# ML estimates for known or invented materials

ML-r2SCAN+rVV10 gives a Cmcm CaAg(010)/P6_3/mmc Lu(0001) junction a shortest interatomic distance across the interface of 3.06 Å. ML-r2SCAN+rVV10 gives Fm-3m DyH2(110) on F-43m GaN(110) a shortest interatomic distance across the interface of 1.90 Å.